Values estimated by a neural network for known or invented materials (not calculations).

Compound, Symmetry, System, Theory, Remark, Result
orthorhombic CaIrO4, "Cmmm, No. 65", "V_O×, under oxygen-rich conditions", ML-DFT-r2SCAN, -, E_f 1.8 eV
orthorhombic SrTiSb2O8, "Cmmm, No. 65", -, ML-r2SCAN+U, -, bulk modulus B0 173 GPa
tetragonal Ag2NaSrS4, "I-42m, No. 121", -, ML-DFT-r2SCAN, -, free-carrier plasma frequency 2.8 eV
hexagonal ScF3, "P6/mmm, No. 191", -, ML-r2SCAN+rVV10, -, predicted band gap 7.1 eV
rhombohedral ZnOsO3, "R3c, No. 161", -, ML-DFT-r2SCAN, -, predicted band gap 0.0 eV
In3GaP4, P-43m, "neutral In vacancy, In-rich", ML-r2SCAN+rVV10, -, E_f 4.5 eV
ZrRhPtIn, I-4m2, -, ML-DFT-HSE06, -, predicted band gap 0.0 eV
Mg2SbRh3, R-3m, (02-21) surface, ML-DFT-r2SCAN, -, surface energy σ 1.3 J m-2
glassy Sb20Ge12S68, -, -, an ML model of a learned potential, -, dens. 3.3 g/cm³
triclinic ordered Sr0.5Ca0.5YAgTeSe2, "P-1, No. 2", -, ML-DFT-r2SCAN, -, static dielectric constant 15
orthorhombic CeCoSi, "Pnma, No. 62", "paired Ce-on-Co and Co-on-Ce antisites, charge: 0", ML-DFT-r2SCAN, -, formation energy of a close antisite pair 3.3 eV
Sr2In3CoPd9Au4, P-4m2, -, ML-DFT-r2SCAN, -, bulk modulus B0 116 GPa
P4/nmm LaCuOS(102) on Fm-3m BaS(100), -, -, ML-r2SCAN+rVV10 with HSE06 band edges, -, VBO (LaCuOS relative to BaS) 1.2 eV
NbSI2, P1, -, ML-r2SCAN+rVV10, -, bulk modulus B0 23 GPa
orthorhombic Sr8LiSi7Mo4Pt2, "Pnma, No. 62", -, ML-DFT-r2SCAN, -, predicted band gap 0.0 eV
hexagonal Ti5Be3O, "P6_3/mcm, No. 193", -, ML-DFT-r2SCAN, without LO-TO splitting, maximum zone-center phonon frequency (no LO-TO splitting) 652 1/cm